Estimated by a model fitted to DFT

## ZrSiO4 [I41/amd], C migration by the interstitial mechanism, zircon-type, charge 0
ML-r2SCAN meta-GGA results
migration barrier: 1.91 eV

## bulk 2H-WSe2, interstitial antimony (Sb_{i}) diffusion, 1+ charge state
estimated r2SCAN meta-GGA results
migration barrier: 1.11 eV

## zinc-blende InP, interstitial nickel (Ni_{i}) diffusion, neutral charge state
surrogate HSE06 hybrid DFT results
migration barrier: 0.71 eV

## zinc-blende ZnS, interstitial palladium (Pd_{i}) diffusion, 2+ charge state
ML-estimated r2SCAN meta-GGA results
migration barrier: 0.71 eV

## bixbyite In2O3, migration of the P_{In}–V_{In} pair, 1- charge state
ML-r2SCAN meta-GGA results
migration barrier: 2.92 eV

## rhombohedral LiTaO3, interstitial cobalt (Co_{i}) diffusion, 2+ charge state
ML-HSE06 hybrid DFT results
migration barrier: 1.9 eV

## zinc-blende ZnTe, interstitial germanium (Ge_{i}) diffusion, 2+ charge state
ML-HSE06 hybrid DFT results
migration barrier: 0.88 eV

## bixbyite Sc2O3, migration of the F_{O}–V_{O} pair, 1+ charge state
estimated HSE06 hybrid DFT results
migration barrier: 2.8 eV

## rock-salt TiN, migration of the Ni_{N}–V_{N} pair
ML-r2SCAN meta-GGA results
migration barrier: 3.34 eV

## bixbyite Y2O3, interstitial palladium (Pd_{i}) diffusion, 3+ charge state
surrogate r2SCAN meta-GGA results
migration barrier: 1.63 eV

## monoclinic HfO2, interstitial nitrogen (N_{i}) diffusion, 3- charge state
ML-estimated HSE06 hybrid DFT results
migration barrier: 2.32 eV

## tetragonal ZrO2, interstitial carbon (C_{i}) diffusion, 4+ charge state
ML-predicted r2SCAN meta-GGA results
migration barrier: 1.4 eV

## zinc-blende GaSb, interstitial ruthenium (Ru_{i}) diffusion, neutral charge state
ML-r2SCAN meta-GGA results
migration barrier: 0.7 eV

## rock-salt ZrN, interstitial boron (B_{i}) diffusion
estimated r2SCAN meta-GGA results
migration barrier: 1.67 eV

## rock-salt MgO, interstitial sulfur (S_{i}) diffusion, 2- charge state
ML-predicted r2SCAN meta-GGA results
migration barrier: 1.84 eV

## ordered zinc-blende Si0.5Ge0.5, interstitial phosphorus (P_{i}) diffusion, neutral charge state
ML-estimated r2SCAN meta-GGA results
migration barrier: 0.64 eV

## SiC [F-43m], W migration by the interstitial mechanism, 3C, charge 0
surrogate HSE06 hybrid DFT results
migration barrier: 2.26 eV

## La2O3 [P-3m1], Bi migration by the interstitial mechanism, hexagonal, charge +3
surrogate r2SCAN meta-GGA results
migration barrier: 1.33 eV

## rutile SnO2, interstitial bromine (Br_{i}) diffusion, 1- charge state
estimated r2SCAN meta-GGA results
migration barrier: 0.42 eV

## rhombohedral YOF, interstitial bromine (Br_{i}) diffusion, 1- charge state
ML-r2SCAN meta-GGA results
migration barrier: 1.35 eV

## BeO [P63mc], F migration by the vacancy mechanism, wurtzite, on O's site, paired with a vacancy of O, charge +1
ML-estimated r2SCAN meta-GGA results
migration barrier: 4.72 eV

## α-quartz GeO2, interstitial cobalt (Co_{i}) diffusion, neutral charge state
ML-r2SCAN meta-GGA results
migration barrier: 0.24 eV

## wurtzite GaN, interstitial sulfur (S_{i}) diffusion, 2+ charge state
ML-predicted r2SCAN meta-GGA results
migration barrier: 1.27 eV

## rutile TiO2, interstitial fluorine (F_{i}) diffusion, 1+ charge state
surrogate r2SCAN meta-GGA results
migration barrier: 1.54 eV